Machine-learning estimates, not calculations

- gallium antimonide-I, vanadium interstitial complexed with a gallium vacancy defect: ML-predicted DFT-HSE06 pairing energy for neutral pair from neutral constituents (energy cost of separating the pair) 1.56 eV
- cubic BN, Li occupying one B site adjacent to substitutional Y on the B site: estimated HSE06 (remark: shallow levels aren't counted) 0/-1 level, VBM-referenced 1.77 eV